Machine-learning estimates, not calculations

1. Fd-3m HfMo2(110) on Fm-3m YH2(110): estimated r2SCAN+rVV10 work of separation W_sep 2.92 J/m^2
2. tetragonal Zr3Te(100)/orthorhombic Sr3Sn2O7(100): estimated r2SCAN+rVV10 (remark: this method failed a lab check: work of separation) work of separation W_sep 1.82 J/m^2
3. tetragonal RbN3(100)/trigonal MgI2(0001): estimated r2SCAN+rVV10 work of separation W_sep 0.2 J/m^2
4. I41/amd Mo2N(001) on R-3m Ca2AsI(10-14): estimated r2SCAN+rVV10 (remark: this method failed a lab check: work of separation) work of separation W_sep 1 J/m^2
5. Fm-3m Rh2P(111) on I41/amd Sn(101): estimated r2SCAN+rVV10 work of separation W_sep 2.25 J/m^2
6. hexagonal NbAu2(11-20)/trigonal TiTe2(0001): estimated r2SCAN+rVV10 work of separation W_sep 1.31 J/m^2
7. orthorhombic Co2Si(100)/MAX-phase V2GaC(0001): estimated r2SCAN+rVV10 work of separation W_sep 5.3 J/m^2
8. C15 YNi2(111)/bcc Nb(110): estimated r2SCAN+rVV10 work of separation W_sep 3.22 J/m^2